Values estimated by a neural network for materials that may not exist (not simulated directly).

Compound & Symmetry & Theory & Room-temperature resistivity [μΩ cm] \\
\hline
AlHf4N3 & P-6m2, no. 187 & ML-r²SCAN & 42.0 \\
Mn3BeCoGe2 & P321, no. 150 & ML-PBEsol & 91 \\
Sr2RuO5 & Cmce & ML-PBEsol & 138 \\
ZrGa2 & R-3m, no. 166 & ML-r²SCAN & 27.9 \\
Ta2CTeSe & P3m1, no. 156 & ML-r²SCAN & 53 \\
Ta7MoN8 & P-6m2, no. 187 & ML-r²SCAN & 25.7 \\
ScCu4ZnGa2 & R-3m, no. 166 & ML-PBEsol & 16.4 \\
LuZr5Si4 & Amm2, no. 38 & ML-r²SCAN & 56 \\
Ca3LaIn2 & Pmc21, no. 26 & ML-r²SCAN & 161 \\
Gd2CuAgSb4 & P4/nmm, no. 129 & ML-PBEsol & 26.4 \\
HfTa2C & Cmmm & ML-r²SCAN & 20.1 \\
ZrV6In3Ni15Pt6 & R3m, no. 160 & ML-r²SCAN & 100 \\
BaCu3Se3 & C2/m & ML-r²SCAN & 100 \\
YTaC & R-3m, no. 166 & ML-r²SCAN & 32.9 \\
In12Bi3Sb & P4/mmm & ML-PBEsol with spin–orbit coupling & 28.6 \\
Fe3P4Pd2Pt4 & Pmna, no. 53 & ML-PBEsol & 66 \\